ML-r²SCAN+rVV10 with HSE06 band edges gives I4/mmm Mn2Au(001) on P63mc CdS(0001)A, fit 3 (remark: this method failed a lab check) a φ_Bn of 0.30 eV.

ML-HSE06+SOC gives the junction between Ge and In0.0625Al0.25Ga0.6875P, pseudomorphic on AlSb(001) (remark: this method failed a lab check) a valence band offset of Ge with respect to In0.0625Al0.25Ga0.6875P of 0.75 eV.

ML-DFT (r2SCAN) gives the LuZn7O12 (321) surface in Im-3, no. 204 an E_surf of 0.95 J/m2.

ML-r²SCAN with hybrid band edges predicts that amorphous AlN on InAs (remark: a learned potential made the glass; this method failed a lab check) has a conduction band offset (AlN relative to InAs) of 2.38 eV.

ML-DFT (r2SCAN) predicts that Mg2NiO3 in Cc, no. 9 (remark: without LO-TO splitting) has a maximum zone-center phonon frequency (no LO-TO splitting) of 574 1/cm.

ML-r²SCAN+U gives Mg2Hf2O7 in Imma, no. 74 (at a temperature of 300 K) a κ_L (isotopically pure) of 3.04 W/(m K).

ML-r²SCAN+rVV10 with HSE06 band edges predicts that a film of Ni(001) on CaTiO3(001) has a φ_Bn of 0.29 eV.

ML-r²SCAN with HSE06 band edges gives In vacancy in AgMg2InSe4 in I-42m (remark: further charges may be stable) a (-/0) CTL above the VBM of 1.16 eV.

ML-r²SCAN+rVV10 gives amorphous Zn0.78In0.22O1.11 (remark: a learned potential made the glass) an elastic modulus of 94 GPa.

ML-r²SCAN with HSE06 band edges gives nitrogen incorporated on the oxygen sublattice in Li2W2O7 (lithium ditungstate) in P-1, no. 2 (remark: further charges may be stable) a (0/+) CTL above the VBM of 1.66 eV.

an ML model of the study of a defect (r²SCAN+rVV10, against HSE06's band edges) predicts that Ge on As's site in Sm2As4O9 in P-1 (remark: further charges may be stable) has an energy of formation of the defect with the Fermi energy at the gap centre, in the growth limit that favours it of 1.31 eV.

an ML model of a learned potential predicts that amorphous SiMgLaOxNy (Si:Mg:La = 54:38:8, O:N = 79:21) has a specific mass of 3.13 g/cc.

ML-r²SCAN with HSE06 band edges predicts that a vacancy on the antimony sublattice in FeSbS in P2_1/c, no. 14 (optimal growth conditions for forming the defect) (remark: further charges may be stable) has a defect formation energy E^f for a mid-gap Fermi level of 2.02 eV.

ML-DFT (r2SCAN) predicts that CaZn2As2 in Pnma (temperature: 300) has a mean κ_lat at 300 K with no phonon–isotope scattering (r2SCAN phonon BTE) of 1.71 W/(m K).

ML-r²SCAN+rVV10 with HSE06 band edges predicts that hexagonal CrSb(10-11) on a trigonal SrZn2As2(0001) substrate (remark: this method failed a lab check) has a φ_Bn of 0.59 eV.

ML-DFT (r2SCAN) gives LaBiO in P4/nmm, no. 129 a compression modulus of 64 GPa.

ML-r²SCAN+rVV10 gives K5Rb5HBrCl8 in C2/m, no. 12 a CBM effective mass of 0.72 m_0.

ML-r²SCAN+rVV10 with HSE06 band edges gives P-3m1 PtSe2(0001) on Fm-3m BaO(100), fit 2 (remark: this method failed a lab check) a φ_Bn of 2.58 eV.

ML-r²SCAN with HSE06 band edges predicts that YH2 on ZnS(110) (remark: this method failed a lab check) has a φ_Bn of 0.88 eV.

ML-DFT (r2SCAN) predicts that Y5Hf2Sc2Ir3 in R-3m, no. 166 has a compression modulus of 80 GPa.

ML-hybrid DFT (HSE06) predicts that Gd5Y3O12 in C2/c, no. 15 has a predicted E_g of 5.36 eV.

ML-r²SCAN+rVV10 with HSE06 band edges gives the monolayer WSe2/CoSi2(110) interface (remark: this method failed a lab check) a φ_Bn of 0.86 eV.

ML-DFT (r2SCAN) gives BiMgO(AsO4) in P-1, no. 2 a m_h of 2.24 m_0.

ML-r²SCAN+rVV10 predicts that Y12Hf4Br21F7 in Pbcn, no. 60 (remark: without LO-TO splitting) has a maximum zone-center phonon frequency (no LO-TO splitting) of 402 1/cm.